Estimated by a model fitted to DFT

ML-predicted r2SCAN+rVV10 gives Ti8C5(01-15)/CaCl2(010) (remark: this method failed a lab check: work of separation) an interfacial work of separation of 1 J m⁻².

ML-predicted r2SCAN+rVV10 predicts that P6/mmm BaAg5(0001) on Pm-3m BaMoO3(111) has an interfacial work of separation of 2.1 J m⁻².

ML-predicted r2SCAN+rVV10 gives P63/mmc Ti3Al(0001) on P63/mmc Os(0001) an interfacial work of separation of 5.6 J m⁻².

ML-predicted r2SCAN+rVV10 gives PbF2(111)/Ba2OTe(001) an interfacial work of separation of 0.5 J m⁻².

ML-predicted r2SCAN+rVV10 predicts that a Pb(111)/Ga-terminated Ti2GaC(0001) stack (remark: this method has passed no lab check, and failed one on pairs that react) has an interfacial work of separation of 1.3 J m⁻².

ML-predicted r2SCAN+rVV10 predicts that P4/mmm NbRu(101) on R-3m PtCoO2(01-12) has an interfacial work of separation of 3.7 J m⁻².

ML-predicted r2SCAN+rVV10 predicts that Ti2C(111)/V2GaC(0001) has an interfacial work of separation of 6.2 J m⁻².

ML-predicted r2SCAN+rVV10 gives AlB2-type YSi2(10-10)/hexagonal ZnS(10-10) (remark: this method failed a lab check: work of separation) an interfacial work of separation of 0.7 J m⁻².